a-Zr0.9Ta0.1O2.05/1L-MoTe2 by ML-r²SCAN with hybrid band edges (remark: a learned potential made the glass; this method failed a lab check) => electron barrier height 1.20 eV
a-Ga0.5Ba0.5O0.91N0.23/GaN by ML-r²SCAN with hybrid band edges (remark: a learned potential made the glass; this method failed a lab check) => electron barrier height 0.75 eV
amorphous La0.8Sc0.2O1.5 on Si by ML-r²SCAN with hybrid band edges (remark: a learned potential made the glass; this method failed a lab check) => electron barrier height 1.83 eV
a-Al0.9Mg0.1O1.45/1L-MoSe2 by ML-r²SCAN with hybrid band edges (remark: a learned potential made the glass; this method failed a lab check) => electron barrier height 1.88 eV
amorphous BeSiO3 on monolayer WSe2 by ML-r²SCAN with hybrid band edges (remark: a learned potential made the glass; this method failed a lab check) => electron barrier height 2.35 eV
a-Hf0.6In0.4O1.8/Si by ML-r²SCAN with hybrid band edges (remark: a learned potential made the glass; this method failed a lab check) => electron barrier height 0.20 eV
a-Nb0.9Dy0.1O1.75N0.44/Ge by ML-r²SCAN with hybrid band edges (remark: a learned potential made the glass; this method failed a lab check; 4f levels left out) => electron barrier height 0.83 eV
a-AlYO3/1L-MoTe2 by ML-r²SCAN with hybrid band edges (remark: a learned potential made the glass; this method failed a lab check) => electron barrier height 2.39 eV